Source of all values: a machine-learned model estimating the named method's output, not calculations or measurements. Some random noise has been added.

Question: For an interface holding 3/4 ML of Cl between Ni(111) and Pt-ended delafossite-type PtCoO2(0001) (remark: this method has passed no lab check, and failed one on pairs that react), what is the separation energy per unit area (after relaxation, impurity kept on the side that minimizes the energy) in estimated r2SCAN+rVV10? Answer: 1.7 J/m².
Going by estimated r2SCAN+rVV10, the impurity-modified work of separation for an overlayer of RuAl(110) on Hf-ended SrHfO3(101) (orthorhombic perovskite structure) with 6.8e14 B atoms per square centimetre at the buried interface (remark: this method failed a lab check: a work of adhesion's change between two substrates) should be about 2.1 J/m2.
If estimated r2SCAN is used for the Mo(110)/N-ended Ta2N(11-21) (ε-Fe2N structure) interface with C at a dose of 2.9e14 cm^-2 (remark: not checked against measurements), the resulting relaxed interfacial work of separation is 3.3 J/m2.
What does estimated r2SCAN give for the interfacial work of separation of an overlayer of Li(110) on B-ended TiB2(0001) (aluminium diboride structure) with H impurities at 3.8e14 cm⁻² at the buried interface (remark: not checked against measurements)? 3.27 J/m².
The interfacial work of separation (both surfaces relaxed, impurity retained by the one that binds it more strongly) that estimated r2SCAN+rVV10 assigns to a layer of Ag(001) on a substrate of quartz-type SiO2(0001) with F at 12.6 atoms per nm² sandwiched between them (remark: this method failed a lab check: a work of adhesion's change between two substrates) is 0.38 J/m2.
Question: For In(101) bonded to NaF(001) (rock salt structure) with 1 ML of C in between (remark: not checked against measurements), what is the relaxed separation energy per unit area in estimated r2SCAN? Answer: 0.1 J/m².
For the Ag(111)/W2C(111) (ζ-Fe2N structure) stack with Cl at 1.00 monolayer coverage between the layers (remark: not checked against measurements), the estimated r2SCAN separation energy per unit area (after relaxation, impurity kept on the side that minimizes the energy) is 1.2 J/m².
